Estimates, from a fitted model

# ML-estimated volume per atom [Å³]; ML-estimated compression modulus [GPa]; ML-estimated melting temperature [K]; ML-estimated thermal conductivity k [W/(m K)]
Sm7VMo8O4 | 18.19 130 1700 4.00
CdKSe3Sm | 29.1 28.6 1300 1.13
BaIrSi3O9 (P-6c2) | 13.43 100 1700 2.62
Al2H8Zn | 12.44 14.5 430 4.50
F2Ga2O4Sn | 11.35 137 1700 8.7
AgBiO6Se2 | 15.26 42.8 910 0.83
GaH12Se4NS | 14.08 13.6 470 1.17
O7Rb3Si2Yb | 16.23 71 1700 2.66